amorphous Ti91W9 oxide by ML-r2SCAN with HSE06's shift (remark: a learned potential made the glass; this method failed a lab check) -> estimated Tauc gap 3.95 eV
rhombohedral YHo3Ti12V6Au2 [R3m, no. 160], neutral Y vacancy defect (Va_Y), μ_Y at the Y-rich limit by ML-r2SCAN meta-GGA -> formation energy 2.52 eV
Pr2O2Se (0001)/SrO (100) heterojunction, lattice match 2 by ML-r2SCAN+rVV10 with HSE06 band edges (remark: 4f levels left out) -> valence offset (film less substrate) 1.26 eV
triclinic Nb2O4(CO3) [P-1, no. 2], neutral O vacancy defect (Vac_O), μ_O at the O-rich limit by ML-r2SCAN meta-GGA -> formation energy 3.85 eV
monoclinic Mg4Cr6Mo6Ge2C9 [C2/m, no. 12], (001) surface by an ML model of the study of adsorption in HSE06+D4 (starting from r2SCAN's structures) -> adsorption energy of C by HSE06+D4 3.41 eV
hexagonal ZrTi2Ni4As4 [P-6, no. 174] by ML-HSE06 hybrid DFT -> estimated band gap 0.00 eV
trigonal SrSc2O6 [P-31m, no. 162] by ML-PBEsol+U -> static dielectric constant 13.6
monolayer PtS2 on AuIn2(111) by ML-r2SCAN+rVV10 with HSE06 band edges (remark: this method failed a lab check) -> electron barrier 0.81 eV